Approximate values: calculated results with some random noise added.

For Ge migration by the vacancy mechanism in ZrN (Fm-3m, rock-salt, on Zr's site, paired with a vacancy of Zr), the approximate r2SCAN 3D migration barrier is 2.9 eV.
Note that the approximate HSE06 3D migration barrier for sulfur hopping between interstitial positions in cubic BN (F-43m, zinc-blende, neutral charge state) is 4.55 eV.
Within the approximate r2SCAN approximation, the 3D migration barrier for Ca migration by the interstitial mechanism in Y3Al5O12 (Ia-3d, garnet, charge +2) takes the value 1.79 eV.
System: ruthenium hopping between interstitial positions in hexagonal WS2 (P63/mmc, bulk 2H, neutral charge state, unpaired electrons: 2); functional: approximate HSE06; Em in the (0 0 1) plane: about 1.04 eV.
Property: migration barrier along [1 0 0]; system: nitrogen hopping between interstitial positions in monoclinic HfZrO4 (Pc, ordered ferroelectric, 3- charge state); approximate r2SCAN value: about 1.31 eV.
Entry for diffusion of the Zr_B-V_B complex in cubic BN (F-43m, zinc-blende, 2- charge state): approximate HSE06 3D migration barrier = about 4.82 eV.
In the case of Ar migration by the interstitial mechanism in HfO2 (P21/c, monoclinic, charge 0), the Em in the (1 0 0) plane from approximate r2SCAN is about 2.90 eV.
Within approximate HSE06, the Em in the (0 0 1) plane for Ru migration by the interstitial mechanism in BN (P63/mmc, hexagonal, charge +1, unpaired electrons: 1) (remark: If the spin changes on the way, to 3 unpaired electrons, the barrier in r2SCAN could be as low as 1.15 eV; If the spin changes on the way, to 3 unpaired electrons, the barrier in HSE06 could be as low as 1.23 eV) comes to about 1.30 eV.
We consider diffusion of the Cl_S-V_S complex in cubic ZnS (F-43m, zinc-blende, 1+ charge state), for which the approximate HSE06 3D migration barrier is about 2.9 eV.
Approximate HSE06 predicts the migration barrier along [0 1 0] for diffusion of the Y_Ga-V_Ga complex in monoclinic Ga2O3 (C2/m, β-phase, 3- charge state) (remark: r2SCAN's barrier changed by +0.34 eV from the smaller supercell to the larger, so it may not be converged in the cell's size; In r2SCAN a form with the empty site further from the guest, or the host further rearranged, lies up to 0.2 eV below the lowest compact form) to be 1.9 eV.
The Em in the (0 0 1) plane that approximate r2SCAN assigns to fluorine hopping between interstitial positions in tetragonal TiO2 (I41/amd, anatase, 1+ charge state) (remark: At the highest saddle the closed shell isn't the lowest electronic state) is about 3.1 eV.
Here the Em in the (1 0 0) plane for diffusion of the Si_Ga-V_Ga complex in monoclinic Ga2O3 (C2/m, β-phase, 2- charge state) (remark: r2SCAN's barrier changed by +0.40 eV from the smaller supercell to the larger, so it may not be converged in the cell's size) is given by approximate r2SCAN as 3.2 eV.
For the 3D migration barrier for diffusion of the C_Ge-V_Ge complex in cubic Ge (Fd-3m, diamond-cubic, neutral charge state) (remark: The final single points moved r2SCAN's barrier by -0.16 eV, so it depends on the k-points, or on which electronic state a run finds; At the lowest form or the saddle a carrier is only weakly bound, and spreads over much of the supercell), the approximate HSE06 value is 2.3 eV.
